# Predictions of a model fitted to DFT for possibly hypothetical materials (not simulated directly)

* InSiTe (No. 166), (0001) surface plane: ML-r²SCAN DFT-r2SCAN adsorption energy of atomic oxygen 2.19 eV
* LaPt<sub>3</sub>Si (No. 99), (1 1 0) surface plane: ML-r²SCAN WF 3.84 eV